Surrogate-model predictions:

tetragonal strontium sulfide SrS3 (P-421m, tetragonal), arsenic on the sulfur site (As_S) / ML-r2SCAN+rVV10 with HSE06 band edges (remark: further charges may be stable) / (+/0) donor level above the valence band 0.56 eV